Rough figures, taken from calculations and perturbed at random

approximate HSE06 predicts that a Zn_Al substitution beside Ge replacing an Al atom in α-Al2O3 (remark: some electrons of Ge_Al–Zn_Al(-4) may be the host's own; Ge_Al–Zn_Al(-4) may not be converged; some electrons of Ge_Al(-3) may be the host's own) has a binding energy of the complex formed via Ge_Al(-3) + Zn_Al(-1) → Ge_Al–Zn_Al(-4) of -0.8 eV. approximate HSE06 gives Ge on the Ga sublattice and substitutional Ti on the Ga site on neighbouring sites in β-Ga2O3 a binding energy (positive if they attract) (between neutral defects) of 0.07 eV. approximate HSE06 gives Sn substituting for Ga adjacent to the Mg-on-Ga substitution in zinc-blende GaAs (F-43m) a binding energy (positive if they attract) (between neutral defects) of 1.43 eV. approximate HSE06 gives N occupying one O site directly beside substitutional Si on the Hf site in m-HfO2 a binding energy evaluated at mid-gap of 0.7 eV.